Estimated by a model fitted to DFT

crystal	method	remark	result
Pnma HfSi(001) on Pnma Co2Si(100)	surrogate r2SCAN+rVV10	-	interface separation energy 5.03 J m-2
P-3m1 TiSe2(0001) on P6/mmm YB2(11-20)	surrogate r2SCAN+rVV10	-	interface separation energy 1.31 J m-2
Sr3SnO(100)/IrSi(011) interface	surrogate r2SCAN+rVV10	-	interface separation energy 2.26 J m-2
CoSi2(110)/ZrSiO4(100) interface	surrogate r2SCAN+rVV10	this method failed a lab check: work of separation	interface separation energy 1.03 J m-2
Sr2SnS4(100)/Ba3MgNb2O9(11-20) interface	surrogate r2SCAN+rVV10	-	interface separation energy 1.05 J m-2
hexagonal CdSe(11-20)/Ag2BaSnSe4(001) interface	surrogate r2SCAN+rVV10	-	interface separation energy 0.62 J m-2
Fm-3m LuS(100) on I4/mmm ZrH2(112)	surrogate r2SCAN+rVV10	-	interface separation energy 1.36 J m-2
Ga(010)/rock salt-type ZrN(110)	surrogate r2SCAN+rVV10	this method has passed no lab check, and failed one on pairs that react	work of interfacial separation per unit area 2.43 J m-2
Sc(0001)/Sr-terminated orthorhombic perovskite-type SrHfO3(101)	surrogate r2SCAN+rVV10	this method failed a lab check: a work of adhesion's change between two substrates	work of interfacial separation per unit area 1.53 J m-2
Fm-3m GeTe(100) on P21/c Bi2O3(010)	surrogate r2SCAN+rVV10	-	interface separation energy 0.34 J m-2
TiSi(001)/Fe3Al2Si4(010) interface	surrogate r2SCAN+rVV10	-	interface separation energy 2.59 J m-2
Nb(110)/antifluorite-type Na2O(111)	surrogate r2SCAN+rVV10	this method failed a lab check: a work of adhesion's change between two substrates	work of interfacial separation per unit area 0.41 J m-2
CaZrO3(001)/YNiBi(110) interface	surrogate r2SCAN+rVV10	-	interface separation energy 1.08 J m-2
Cu(001) on ZnO(11−20) (wurtzite structure)	surrogate r2SCAN+rVV10	this method failed a lab check: a work of adhesion's change between two substrates	work of interfacial separation per unit area 1.52 J m-2
Pd(100)/Bi4Si3O12(100) interface	surrogate r2SCAN+rVV10	this method failed a lab check: work of separation	interface separation energy 1.34 J m-2
CaAg(010)/Hf2Te(001) interface	surrogate r2SCAN+rVV10	-	interface separation energy 0.98 J m-2